| formula | method | remark | electron barrier [eV] |
|---|---|---|---|
| Fm-3m NdS(100) on Immm Li2PdO2(001) | ML-r2SCAN+rVV10 with HSE06 band edges | this method failed a lab check; 4f levels left out | 0.90 |
| ZnSiAs₂(100) covered by LaPb₃(100) | ML-r2SCAN+rVV10 with HSE06 band edges | this method failed a lab check | 1.04 |
| BeTe(110) covered by Pt₂Si(100) | ML-r2SCAN+rVV10 with HSE06 band edges | this method failed a lab check | 1.53 |
| BaAgP(10-10) covered by LaGa₂(10-11) | ML-r2SCAN+rVV10 with HSE06 band edges | this method failed a lab check | 0.52 |
| Pm-3m RuAl(111) on Pmn21 AgCd2GaS4(100) | ML-r2SCAN+rVV10 with HSE06 band edges | this method failed a lab check | 0.52 |
| P-6m2 WN(10-10) on P-3m1 PtS2(0001) | ML-r2SCAN+rVV10 with HSE06 band edges | this method failed a lab check | 0.45 |
| SrAu₂O₄(110) covered by Ti₅Si₃(0001) | ML-r2SCAN+rVV10 with HSE06 band edges | this method failed a lab check | 1.09 |
| I41md NbP(001) on Fm-3m LiI(100) | ML-r2SCAN+rVV10 with HSE06 band edges | this method failed a lab check | 1.60 |
| P63/mmc Hf(0001) on F-43m BP(110) | ML-r2SCAN+rVV10 with HSE06 band edges | this method failed a lab check | 1.04 |
| HfGeTe₄(010) covered by MnAl(201) | ML-r2SCAN+rVV10 with HSE06 band edges | this method failed a lab check | 0.34 |
| monoclinic HfZrO₄(10-2) [ferroelectric hafnia (210)] covered by K(110) | ML-r2SCAN+rVV10 with HSE06 band edges | this method failed a lab check | 0.93 |
| Im-3m Ta(110) on P63/mmc InGaO3(10-10) | ML-r2SCAN+rVV10 with HSE06 band edges | this method failed a lab check | 0.00 |